Machine-learning estimates, not calculations

I4/mmm Pt2Si(112) on P4132 Mo3Al2C(110)
functional: surrogate r²SCAN+rVV10
W_sep: 3.81 J/m2

K2Pt(110) covered by TiRu(110)
functional: surrogate r²SCAN+rVV10
remark: this method failed a lab check: work of separation
W_sep: 1.8 J/m2

Ni3N(10-11) covered by FePt(100)
functional: surrogate r²SCAN+rVV10
W_sep: 4.22 J/m2

Zn3P2(001) covered by Si(100)
functional: surrogate r²SCAN+rVV10
W_sep: 1.28 J/m2